Task: estimate the ML-r2SCAN with HSE06 band edges result for La on Ba's site in BaSr4Au2O8 [I4/mmm] (in the growth that favours it most) (remark: further charges may be stable).
Answer: defect formation energy at mid-gap 0.48 eV

Task: estimate the ML model of the study of a defect (r2SCAN, against HSE06's band edges) result for a K-for-Ba substitution (K_Ba) in Na2BaAg2Sb2 [R-3m] (remark: further charges may be stable).
Answer: E_f(defect) at EF = (EV + EC)/2 for the most favorable chemical potentials -0.28 eV

Q: What does ML-r2SCAN with HSE06 band edges give for a Li-for-Sr substitution (Li_Sr) in SrAl2(SeO3)4 [P-1] (growth conditions giving the lowest defect formation energy) (remark: further charges may be stable)?
A: The defect formation energy at mid-gap is 0.17 eV.

Q: What does an ML model of the study of a defect (r2SCAN+rVV10, against HSE06's band edges) give for interstitial H in Cs2HfI4Br2 [P42/mnm] (remark: further charges may be stable)?
A: The E_f(defect) at EF = (EV + EC)/2 for the most favorable chemical potentials is 1.96 eV.